melt-quenched amorphous 55.1MgO-23.2Al2O3-21.7La2O3 (mol%) | ML-r2SCAN+rVV10 (remark: a learned potential made the glass) | ΔE_f -3.28 eV per atom
a-Zr0.6Si0.4O2/SiGe3 heterojunction | ML-r2SCAN with hybrid band edges (remark: a learned potential made the glass; this method failed a lab check) | CBO (insulator relative to the semiconductor) 2.40 eV
KTa0.75Nb0.25O3–LaAlO3 heterointerface on PbTiO3(001) | an ML model of a dielectric-dependent hybrid + spin-orbit coupling (remark: this method failed a lab check) | CBO (second layer − the first layer) 2.02 eV
melt-quenched amorphous Ge0.86La0.14O0.413N1.011 | ML-r2SCAN+rVV10 (remark: a learned potential made the glass) | elastic modulus 113 GPa
melt-quenched amorphous Ag19Si32Te49 | ML-r2SCAN+rVV10 (remark: a learned potential made the glass) | elastic modulus 34.4 GPa
Be3MoN4 in Pmn21, (010) surface, from the bulk band edges | ML-r2SCAN | VBM depth below vacuum 6.20 eV
Ce5Hf3ZnSi2N12 in C2, neutral N-site vacancy (VN), nitrogen chemical potential at its upper limit | ML-r2SCAN | formation energy 2.94 eV
(Se8)3(AsBr3) in R3m | ML-r2SCAN+rVV10 | enthalpy of formation -0.05 eV per atom
PdNi2Sn4 in C2/m | ML-r2SCAN | enthalpy of formation -0.25 eV per atom
Sc6Fe7Al16 in Fm-3m, (1 0 0)-oriented surface | ML-r2SCAN+rVV10 | γ_surf 1.99 J/m²
largely disordered MoTl on amorphous HfO2 | ML-r2SCAN (remark: a learned potential made the glass; this method failed a lab check) | Φ_m,eff 3.98 eV
CuInO2 (01-12)/CaMoO4 (001) heterojunction | ML-r2SCAN+rVV10 with HSE06 band edges | VBO (film − the substrate) 2.95 eV
film of crystalline Ta3Zr on a-Al2O3 | ML-r2SCAN (remark: a learned potential made the glass) | unrelaxed W_ad 3.46 J/m²
KMg4P3 in C2 | ML-r2SCAN and HSE06 | total (electronic + ionic) dielectric constant 13.0
melt-quenched amorphous 65.8SiO2-16.8Na2O-12.8P2O5-4.7Al2O3 (mol%) | ML-r2SCAN+rVV10 (remark: a learned potential made the glass) | ΔE_f -2.77 eV per atom
melt-quenched amorphous 44.7BaO-43.6SiO2-11.7B2O3 (mol%) | ML-r2SCAN (remark: a learned potential made the glass) | ε_s 9.2
Cs12Rb3Zn8AgSn8 in Fmm2 | ML-HSE06 | predicted E_gap 0.81 eV
melt-quenched amorphous Si0.45Al0.31Y0.24O1.07N0.437 | ML-HSE06 (remark: a learned potential made the glass) | predicted band gap including tail states 4.46 eV
melt-quenched amorphous 70.1ZnO-13In2O3-16.9HfO2 (mol%) | ML-r2SCAN (remark: a learned potential made the glass) | ε_s 15.3
Sr0.5Ca0.5Zr0.75Sn0.25O3–BiLuO3 heterointerface on K0.5Ag0.5Ta0.25Nb0.75O3(001) | an ML model of a dielectric-dependent hybrid + spin-orbit coupling (remark: this method failed a lab check) | CBO (second layer − the first layer) -1.15 eV
β-Al0.75In0.25GaO3–β-Al1.25In0.25Ga0.5O3 heterointerface on β-Al1.5In0.25Ga0.25O3(001) | an ML model of a dielectric-dependent hybrid + spin-orbit coupling (remark: this method failed a lab check) | CBO (second layer − the first layer) 0.24 eV
Ba4Tb8Pd12Ir11 in P2/m | ML-r2SCAN | K_0 113 GPa
Hf9Ta2W6N6 in Immm, (0 0 1)-oriented surface | ML-RPBE | E_ads(H) from RPBE 0.01 eV
amorphous Si93B7 oxide | ML-r2SCAN with HSE06's shift (remark: a learned potential made the glass; this method failed a lab check) | predicted optical band gap (Tauc) 8.17 eV
monolayer BiOCl on TaN(100) | ML-r2SCAN+rVV10 | work per unit area to rigidly separate the interface 1.20 J/m²
tin (Sn) in I4_1/amd, Cr at infinite dilution | ML-r2SCAN | enthalpy of dissolution of the solute from its elemental form 0.97 eV
K0.5Ag0.5SbO3–PbTiO3 heterointerface on SrTiO3(001) | an ML model of a dielectric-dependent hybrid + spin-orbit coupling (remark: this method failed a lab check) | CBO (second layer − the first layer) 2.00 eV
Cs2CeSnSe4 in P3m1 | ML-r2SCAN and r2SCAN+rVV10 | optical dielectric constant 7.14
melt-quenched amorphous 29Ta2O5-38.7TiO2-32.3ZrO2 (mol%) | ML-r2SCAN+rVV10 (remark: a learned potential made the glass) | material density 6.25 g/cm3
bcc W (110)/PtGe (001) interface | ML-r2SCAN+rVV10 (remark: this method failed a lab check) | separation work 3.51 J/m²
URuGa5 in P4/mmm | ML-r2SCAN | predicted E_gap 0.00 eV
Ti9W9Re8Tc6 in Fm-3m | ML-r2SCAN | enthalpy of formation -0.36 eV per atom